formula & method & remark & hole barrier from the first layer into the second [eV] \\
\hline
Al0.625Ga0.375As0.3125P0.6875/AlxGa1−xAs (x = 0.4375) heterostructure grown on Ge(110) & ML-HSE06 + spin-orbit coupling & this method failed a lab check & -0.33 \\
InAs0.75P0.0625Sb0.1875/In0.4375Al0.1875Ga0.375As0.6875Sb0.3125 on InP(001) & ML-HSE06 + spin-orbit coupling & this method failed a lab check & 0.09 \\
In0.5625Al0.25Ga0.1875As/In0.125Ga0.875As0.4375Sb0.5625 heterostructure grown on GaSb(110) & ML-HSE06 + spin-orbit coupling & this method failed a lab check & -0.46 \\
HgS/HgxZn1−xTe (x = 0.5) heterostructure grown on CdTe(001) & ML-HSE06 + spin-orbit coupling & this method failed a lab check & -0.34 \\
InP/Al0.375Ga0.625As0.8125Sb0.1875 heterostructure grown on InP(001) & ML-HSE06 + spin-orbit coupling & this method failed a lab check & -0.54 \\
InxGa1−xP (x = 0.9375)/InxAl1−xAs (x = 0.875) heterostructure grown on InP(110) & ML-HSE06 + spin-orbit coupling & this method failed a lab check & -0.52 \\
Ge1−xSnx (x = 0.125)/Si0.09375Ge0.84375Sn0.0625 heterostructure grown on Si(001) & ML-HSE06 + spin-orbit coupling & this method failed a lab check & 0.22 \\
InxAl1−xN (x = 0.3125)/AlxGa1−xN (x = 0.75) heterostructure grown on GaN(0001) & ML-HSE06 + spin-orbit coupling & this method failed a lab check & 0.42 \\
In0.1875Al0.8125As0.0625Sb0.9375/In0.4375Al0.5625P0.4375Sb0.5625 on In0.125Al0.875Sb(001) & ML-HSE06 + spin-orbit coupling & this method failed a lab check & 0.06 \\
GaAs1−xSbx (x = 0.375)/InxGa1−xAs (x = 0.625) heterostructure grown on InP(001) & ML-HSE06 + spin-orbit coupling & this method failed a lab check & 0.32 \\
In0.875Ga0.125As/Al0.4375Ga0.5625As0.4375Sb0.5625 on InP(001) & ML-HSE06 + spin-orbit coupling & this method failed a lab check & -0.16 \\
Ge/InSb heterostructure grown on GaSb(001) & ML-HSE06 + spin-orbit coupling & this method failed a lab check & -0.11 \\
AlP0.8125Sb0.1875/GaAs0.4375P0.5625 on In0.0625Al0.9375P(001) & ML-HSE06 + spin-orbit coupling & this method failed a lab check & -0.14 \\
In0.6875Ga0.3125As0.4375P0.5625/AlAs heterostructure grown on GaAs0.375P0.625(001) & ML-HSE06 + spin-orbit coupling & this method failed a lab check & 0.48 \\
InxGa1−xAs (x = 0.6875)/InxAl1−xAs (x = 0.75) heterostructure grown on InP(001) & ML-HSE06 + spin-orbit coupling & this method failed a lab check & 0.11 \\
In0.5Al0.1875Ga0.3125As/InAs1−xPx (x = 0.625) heterostructure grown on In0.5625Al0.4375As(001) & ML-HSE06 + spin-orbit coupling & this method failed a lab check & 0.12 \\